ScZn12 on Si(110); ML-r²SCAN with HSE06 band edges (remark: this method failed a lab check); n-type SBH: 0.47 eV
double-layer Hf<sub>5</sub>P<sub>2</sub>Te<sub>4</sub>; ML-r²SCAN+rVV10 (remark: this method failed a lab check); energy per unit area required to separate the layers: 0.379 J m-2